# Neural-network predictions for real and hypothetical materials (not simulated directly)

When Mg₂(CH₂O₂As)(GaO₃) (space group Ama2) is calculated with ML-r²SCAN+rVV10, the static εr is 4.9.